Surrogate-model predictions for possibly hypothetical materials (not simulated directly)

With ML-r2SCAN+rVV10, averaged at 300 K, we obtain for monoclinic Br2DyI (P21/m) an average effective mass of holes of 1.25 mₑ.
With ML-DFT (r2SCAN), we obtain for triclinic Co10F54OSn7 (P-1) a CBM effective mass of 25.3 mₑ.
With ML-DFT (r2SCAN), we obtain for an amorphous SiO2/HfO2 stack with an oxide layer whose cations are 75% radium and 25% promethium (remark: a learned potential made the glass; this method failed a lab check; the HfO2 is largely crystalline) a Vth change of -0.990 V.
Calculations on V_Al^0 in trigonal AlSrTi2 (P-3m1) (μ_Al at the Al-rich limit) with ML-r2SCAN+rVV10 yield a formation energy E_f of 2.32 eV.
With ML-DD-RSH-CAM, we obtain for K_Ba in tetragonal Ba2Ge2HfO8 (P4bm) (remark: further charges may be stable) a charge-state transition level (+/0) referenced to the VBM of 1.30 eV.
Calculations on the (011) surface of Bi3NbO7 (P-1) with ML-DFT (r2SCAN) yield an ionization potential (IP) of 5.54 eV.
With ML-DFT (r2SCAN), we obtain for Ca3Sn4O14 (C2) a formation energy per atom of -1.90 eV atom⁻¹.
With ML-hybrid DFT (HSE06), we obtain for amorphous Al54Si29Y17 oxynitride with 8% N (remark: a learned potential made the glass) an estimated bandgap with tail states of 4.84 eV.
Calculations on tetragonal CeCuKTe4 (P4mm) with ML-hybrid DFT (HSE06) yield an estimated bandgap of 0.00 eV.
Calculations on V3Pd on O-terminated diamond(001) with ML-r2SCAN with HSE06 band edges (remark: this method failed a lab check) yield a Schottky barrier to the conduction band of 2.78 eV.
With ML-r2SCAN+rVV10, we obtain for K2LaGdSe4 (P1) (at 300 K) a κL (isotopically pure) of 2.30 W m⁻¹ K⁻¹.
Calculations on tetragonal Cd11Mn4SnTe16 (I-42m) with ML-GW (G0W0 from r2SCAN) yield an estimated bandgap of 1.24 eV.
Calculations on the orthorhombic Ho3Te2(001) surface (Pnma) with ML-DFT (r2SCAN) yield a specific surface energy of 0.83 J m-2.
With ML-DFT (r2SCAN), we obtain for Hf2SnSiO8 (I-42m) a K0 of 226 GPa.
Calculations on N_P in cubic ordered In0.75Ga0.25P (P-43m) with ML-hybrid DFT (HSE06) (remark: further charges may be stable) yield a charge-state transition level (+/0) referenced to the VBM of 0.01 eV.
With an ML model of the study of adsorption in HSE06 (starting from r2SCAN's structures), we obtain for the tetragonal Cu3Ga4InLa2(111) surface (P-4m2) a HCOO adsorption energy (HSE06) of -2.57 eV.